Rough figures, taken from calculations and perturbed at random

Q: What does approximate HSE06 give for diffusing Mn interstitials in charge state +2 in Sc2O3 (bixbyite, unpaired electrons: 5)?
A: The rate-limiting migration barrier (in all three dimensions) is 1.6 eV.

Task: estimate the approximate HSE06 result for oxygen substituting for nitrogen beside magnesium at a silicon site in β-Si3N4 (remark: the host may rearrange around O_N(0)).
Answer: binding energy with pair and constituents neutral 5.33 eV

Task: estimate the approximate HSE06 result for the V_C-V_C pair in 3C-SiC (F-43m).
Answer: pair binding energy for a Fermi level at the conduction band's bottom 1.75 eV

Task: estimate the approximate HSE06 result for the Cl_O-Mg_Cu complex in cuprite Cu2O (remark: Cl_O–Mg_Cu(0) can rearrange into a lower defect; Cl_O–Mg_Cu can rearrange into a lower defect).
Answer: binding energy of the neutral pair 1.1 eV

Task: estimate the approximate HSE06 result for a complex of Ga replacing a Si atom and N in place of one Si atom in silicon.
Answer: binding energy, neutral complex from neutral partners 1.76 eV

Q: What does approximate HSE06 give for a nearest-neighbor pair of a N_i interstitial and O replacing a N atom in wurtzite GaN (P63mc) (remark: O_N–N_i(-2) has rearranged away from the named sites)?
A: The transition level below conduction band (0/-2) is 0.81 eV.

Task: estimate the approximate HSE06 result for a complex of a S_O substitution and a N_i interstitial in m-HfO2 (remark: S_O–N_i(-1) can rearrange into a lower defect; S_O–N_i(-3) may not be converged; S_O–N_i can rearrange into a lower defect; a level of S_O–N_i may be missing).
Answer: ε(-1/-3) above the valence band maximum 3.04 eV

Task: estimate the approximate HSE06 result for a nearest-neighbor pair of zirconium in place of one aluminum atom and a titanium atom occupying an aluminum site in corundum (Al2O3).
Answer: binding energy (attraction positive) for Ti_Al(-1) + Zr_Al(0) → Ti_Al–Zr_Al(-1) 1.18 eV

Q: What does approximate HSE06 give for aluminum replacing a gallium atom paired with a lithium interstitial in beta-Ga2O3?
A: The binding energy associated with Al_Ga(0) + Li_i(+1) → Al_Ga–Li_i(+1) is -0.21 eV.

Q: What does approximate HSE06 give for interstitial Li carrying total charge +1 in garnet Y3Al5O12?
A: The migration enthalpy (in all three dimensions) is 0.14 eV.

Q: What does approximate HSE06 give for substitutional Ta on the Hf sublattice beside N replacing an O atom in HfZrO4 (Pc) (an ordered alloy)?
A: The +3/+2 thermodynamic level (from VBM) is 1.53 eV.

Q: What does approximate HSE06 give for a vacancy on the O site in rutile SnO2 (P42/mnm)?
A: The energy of the +1/0 transition above the valence band top is 2.85 eV.